Q: What does ML-HSE06 with spin–orbit coupling give for ZnSe0.3125Te0.6875/In0.1875Al0.8125As0.9375P0.0625 on InP(110) (remark: this method failed a lab check)?
A: The electron barrier from the first layer into the second layer is -0.14 eV.

Q: What does ML-HSE06 with spin–orbit coupling give for Zn0.3125Cd0.6875Se/In0.9375Ga0.0625P on InP(001) (remark: this method failed a lab check)?
A: The electron barrier from the first layer into the second layer is 0.15 eV.